compound	space group	theory	estimated energy difference ΔE (absorption onset minus band gap) [eV]
Ac2O2(O2)	Immm	ML-r2SCAN shifted to the HSE06 gap	0.488